Predictions of a model fitted to DFT for materials that may not exist (not calculations):

With ML-HSE06+D3, we obtain for PaSb (space group R3̄m, no. 166) an estimated band gap of 0.00 eV.

Calculations on Ti₈Ga₄CAs₃ (space group P3̄m1, no. 164) with ML-r2SCAN+rVV10 yield an E_f of -0.80 eV per atom.

Calculations on the neutral Va_{B} defect in Sr₆YCo(BO₃)₆ (space group R3̄, no. 148) (B-rich) with ML-DFT (r2SCAN) yield a formation enthalpy of 9.02 eV.

Calculations on SrPd₂ (110) (Fd3̄m)/GaF₃ (0001) (R3̄c), coincidence cell 3 with ML-r2SCAN+rVV10 with HSE06 band edges (remark: this method failed a lab check) yield a Schottky barrier height for electrons of 0.78 eV.